Machine-learning estimates, not calculations

Formula	Theory	Remark	Result
Zn(0001) [P6_3/mmc] on RuO2(110) [P4_2/mnm]	estimated r²SCAN+rVV10	-	work per unit area to separate the interface into two free surfaces 1.57 J m-2
LaCuOS(001) [P4/nmm] on Co3O4(100) [Fd-3m]	estimated r²SCAN+rVV10	-	work per unit area to separate the interface into two free surfaces 2.27 J m-2
TlBiS2(10-14) [R-3m] on Si(100) [Fd-3m]	estimated r²SCAN+rVV10	-	work per unit area to separate the interface into two free surfaces 1.34 J m-2
Pnma Co2Si(100) on Fm-3m Pt(110)	estimated r²SCAN+rVV10	-	work per unit area to separate the interface into two free surfaces 4.38 J m-2
CuGaS2(101) [I-42d] on InGaAs2(112) [P-4m2] [zincblende (110)]	estimated r²SCAN+rVV10	-	work per unit area to separate the interface into two free surfaces 0.77 J m-2
Pa(101) [I4/mmm] on LuMg(100) [Pm-3m]	estimated r²SCAN+rVV10	-	work per unit area to separate the interface into two free surfaces 3.06 J m-2
CaSb2O6(10-11) [P-31m] on SrMoO4(101) [I4_1/a]	estimated r²SCAN+rVV10	-	work per unit area to separate the interface into two free surfaces 1.34 J m-2
Fm-3m VH2(110) on Ima2 Ca2Ga2O5(010)	estimated r²SCAN+rVV10	this method failed a lab check: work of separation	work per unit area to separate the interface into two free surfaces 1.77 J m-2
Al(111)/IrO2(110) (rutile type) interface	estimated r²SCAN+rVV10	this method has passed no lab check, and failed one on pairs that react	reversible work per unit area to separate the interface into two free surfaces 3.52 J m-2
P63/mmc AlTi4N3(0001) on F-43m CdSe(100)	estimated r²SCAN+rVV10	this method failed a lab check: work of separation	work per unit area to separate the interface into two free surfaces 2.75 J m-2
ZrMo2(111) [Fd-3m] on Ni3C(10-14) [R-3c]	estimated r²SCAN+rVV10	-	work per unit area to separate the interface into two free surfaces 5.04 J m-2
ScTe(10-10) [P6_3/mmc] on Ba2NF(01-12) [R-3m]	estimated r²SCAN+rVV10	this method failed a lab check: work of separation	work per unit area to separate the interface into two free surfaces 0.41 J m-2
ScPt(111) [Pm-3m] on ScF3(110) [Pm-3m]	estimated r²SCAN+rVV10	this method failed a lab check: work of separation	work per unit area to separate the interface into two free surfaces 1.1 J m-2
CaSe(100) [Fm-3m] on BaZnF4(010) [Cmc2_1]	estimated r²SCAN+rVV10	-	work per unit area to separate the interface into two free surfaces 0.75 J m-2
MgCl2(0001) [P-3m1] on Cu2ZnSiS4(010) [Pmn2_1]	estimated r²SCAN+rVV10	-	work per unit area to separate the interface into two free surfaces 0.23 J m-2
TaP(001) [I4_1md] on LiC(101) [Immm]	estimated r²SCAN+rVV10	this method failed a lab check: work of separation	work per unit area to separate the interface into two free surfaces 3.16 J m-2